Surrogate-model predictions

## HfO2 (Pca21), W on Hf's site next to interstitial H
ML-estimated HSE06 results
binding energy (positive if they attract) (W_Hf(-4) + H_i(-1) → W_Hf–H_i(-5)): 0.07 eV